Crystal & Space group & Theory & R(450 nm) [%] \\
\hline
ordered ErGa$_{0.5}$Al$_{0.5}$ & C2/c & ML-r2SCAN meta-GGA & 46.3 \\